Machine-learning estimates, not calculations

{"compound": "Pa(101) [I4/mmm] on MoP(10-11) [P-6m2]", "method": "estimated r2SCAN+rVV10", "work of separation per unit area [J/m²]": 4.43}
{"compound": "LiZn(110) [Fd-3m] on RbDyO2(10-14) [R-3m]", "method": "estimated r2SCAN+rVV10", "remark": "this method failed a lab check: work of separation", "work of separation per unit area [J/m²]": 0.88}
{"compound": "BaMg2As2(0001) [P-3m1] on KHoS2(0001) [R-3m]", "method": "estimated r2SCAN+rVV10", "work of separation per unit area [J/m²]": 0.26}
{"compound": "PdAs2(111) [Pa-3] on Co(0001) [P6_3/mmc]", "method": "estimated r2SCAN+rVV10", "work of separation per unit area [J/m²]": 2.9}
{"compound": "PbS(100) [Fm-3m] on KTbS2(0001) [R-3m]", "method": "estimated r2SCAN+rVV10", "work of separation per unit area [J/m²]": 0.25}
{"compound": "TaNi2(110) [I4/mmm] on AgGaS2(110) [I-42d]", "method": "estimated r2SCAN+rVV10", "remark": "this method failed a lab check: work of separation", "work of separation per unit area [J/m²]": 2.22}
{"compound": "Pm(0001) [P6_3/mmc] on MgAu(110) [Pm-3m]", "method": "estimated r2SCAN+rVV10", "work of separation per unit area [J/m²]": 2.17}
{"compound": "RbBr(100) [Fm-3m] on Ga2O3(10-11) [R-3c]", "method": "estimated r2SCAN+rVV10", "work of separation per unit area [J/m²]": 0.45}